Machine-learning estimates, not calculations

I4/mmm TiAl3(112) on R-3c GaF3(01-12) | ML-r²SCAN+rVV10 (remark: this method failed a lab check: work of separation) | work of separation: 1.02 J/m²
triiron aluminide (100)/lithium (111) | ML-r²SCAN+rVV10 | work of separation: 1.93 J/m²
YAg (111)/titanium (0001) | ML-r²SCAN+rVV10 | work of separation: 2.92 J/m²
hafnium digermanide (001)/titanium carbide (100) | ML-r²SCAN+rVV10 | work of separation: 2.27 J/m²
Pnma PtSi(101) on Pm-3m TaIr3(110) | ML-r²SCAN+rVV10 | work of separation: 4.6 J/m²
zirconium disilicide (010)/lanthanum bismuthide (100) | ML-r²SCAN+rVV10 | work of separation: 1.45 J/m²
Hf5Si3 (10-10)/titanium disilicide (010) [Cmcm] | ML-r²SCAN+rVV10 | work of separation: 4.16 J/m²
magnesium (10-10)/Ta5N6 (0001) | ML-r²SCAN+rVV10 | work of separation: 2.09 J/m²
zirconium nitride (100)/tantalum tetratelluride (100) | ML-r²SCAN+rVV10 | work of separation: 1.1 J/m²
I4/mcm CsN3(100) on C2/c YNbO4(22-1) | ML-r²SCAN+rVV10 | work of separation: 0.85 J/m²
HgCdO2 (010)/scandium oxysulfide (0001) | ML-r²SCAN+rVV10 | work of separation: 0.81 J/m²
tantalum diboride (10-12)/titanium disilicide (111) [Fddd] | ML-r²SCAN+rVV10 | work of separation: 3.11 J/m²
Zr(0001) on MgGa2O4(001) (spinel structure) | ML-r²SCAN+rVV10 (remark: this method failed a lab check: a work of adhesion's change between two substrates) | work of separation: 2.37 J/m²
silver (111) in contact with X1 oxyorthosilicate-type lanthanum oxyorthosilicate (100) | ML-r²SCAN+rVV10 (remark: this method failed a lab check: a work of adhesion's change between two substrates) | work of separation: 0.75 J/m²
scandium (0001) in contact with orthorhombic perovskite-type calcium stannate (001) | ML-r²SCAN+rVV10 (remark: this method failed a lab check: a work of adhesion's change between two substrates) | work of separation: 5.09 J/m²
Pd20Te7 (01-12)/Gd2BiO2 (001) | ML-r²SCAN+rVV10 | work of separation: 2.8 J/m²